Values estimated by a neural network for real and hypothetical materials:

- hexagonal NbAu2(10-10)/cubic aluminum arsenide (110) stack: ML-r2SCAN+rVV10 (remark: this method failed a lab check) work of separation W_sep 2.5 J/m2
- Ni2MnVO6 (C2/c): ML-r2SCAN+U effective mass of a hole (m*_h) 4 m₀
- HfPd7Sb2 (I4/mmm): ML-r2SCAN B_0 146 GPa
- dizirconium silicide/InGaAs2(001) contact: ML-r2SCAN interfacial energy 0.0 J/m2
- ScHS (I41md): ML-r2SCAN modulus of rigidity (G) 76 GPa
- CaNiMn (I4_1md), neutral vacancy on the Mn sublattice, Mn-rich conditions: ML-r2SCAN E_f 0.9 eV
- Mg2Zr3N5 (Cmmm): ML-r2SCAN B_0 217 GPa
- amorphous B0.57Lu0.43O1.5: ML-r2SCAN+rVV10 (remark: a learned potential made the glass) energy of formation -3.1 eV per atom
- minrecordite CaZn(CO3)2: ML-r2SCAN, quasi-harmonic to first order mean linear thermal expansion coefficient at 300 K from r2SCAN 10 10⁻⁶/K
- NaLiNb2Se4 (P-3m1): ML-r2SCAN high-frequency dielectric constant ε_∞ (r2SCAN) 12
- HfTaMoIr12W (Cmmm): ML-r2SCAN plasma frequency ω_p 4.9 eV
- MgCo2Al (P4/mmm): ML-r2SCAN plasma frequency ω_p 3.7 eV
- Li2Ba3Zr(PO4)4 (P3): ML-r2SCAN effective mass of a hole (m*_h) 14 m₀
- Hf2Cu/O-terminated diamond(110) contact: ML-r2SCAN interfacial energy -4.3 J/m2
- Y2Sb2H (11-2) (C2/m): ML-r2SCAN+rVV10 E_vac − E_F 4.0 eV
- Cu2Si4N6O25 (P-1): ML-r2SCAN+U+rVV10 B_0 25 GPa
- AlCrS3 (P3m1), Cr migration by the vacancy mechanism, charge: 1, path: the easiest: ML-r2SCAN+rVV10 on a learned potential's paths migration energy barrier 1.9 eV
- K3SbSe3S (10-11) (R3c), from the bulk band edges: ML-HSE06 ionisation energy 5.1 eV
- β-Al0.5Ga1.5O3/β-Al0.75In0.5Ga0.75O3 heterojunction (substrate: β-Al1.25In0.25Ga0.5O3(001)): an ML model of a dielectric-dependent hybrid+SOC (remark: this method failed a lab check) band offset VBM(first layer) − VBM(second layer) -0.2 eV
- C8H4N4O2Pb (001) (C222_1), from the bulk band edges: ML-r2SCAN+rVV10 ionisation energy 6.5 eV
- ZnMoF6 (R-3): ML-r2SCAN+U B_0 24 GPa
- Sr5Ca10In3Ag4Sn8 (P3m1): ML-r2SCAN estimated energy gap 0.0 eV
- SrBi2O6 (P4_2/mnm): ML-HSE06 estimated energy gap 0.8 eV
- AgTiF5 (P2_12_12_1): ML-r2SCAN conduction-band effective mass 13 m₀